These calculated values have been blurred a little, so none is exact.

Turning to tantalum-vacancy-assisted migration of tantalum-site titanium in WC-type TaN (P-6m2), the approximate r²SCAN barrier to migration along the (0 0 1) plane amounts to about 3.50 eV.
Within the approximate HSE approximation, the complex binding energy (neutral defects, isolated defects minus complex) for the B_Ga-B_Ga associate in GaN takes the value about -0.37 eV.
In the case of rhodium-vacancy-assisted migration of rhodium-site chromium in Rh, the vacancy–solute binding energy (positive values indicate attraction) from approximate r²SCAN is about -0.03 eV.
In this work, the unrelaxed work of separation for ReTi on amorphous HfO2 (remark: a learned potential made the glass) at the approximate r²SCAN level is 3.6 J/m^2.
The approximate r²SCAN functional places the migration barrier Em in the [0 1 0] direction for oxygen-vacancy-assisted migration of oxygen-site nitrogen in β-Ga2O3 (C2/m, q=+1) at 2.5 eV.
If approximate r²SCAN is used for nitrogen in tungsten at 400 K, the resulting grain boundary segregation energy for the lowest-energy site is -3.5 eV.
Checked the approximate r²SCAN E_mig for 3D diffusion for He_i migration in bixbyite Y2O3 (Ia-3, q=0) and got 0.84 eV.
Question: For AlAs/In0.25Al0.75As0.3125P0.6875, pseudomorphic on GaAs(110), what is the valence band lineup (first layer measured from the second layer) in approximate HSE06 + spin-orbit coupling? Answer: about 0.29 eV.
Approximate HSE puts the complex binding energy (Fermi energy at mid-gap, isolated defects minus complex) for C on N's site next to Sc on Ga's site in wurtzite GaN (P63mc) at about -0.52 eV.
The entry for tin in molybdenum at 900 K records the approximate r²SCAN ΔG_seg at grain boundaries as about -0.74 eV.
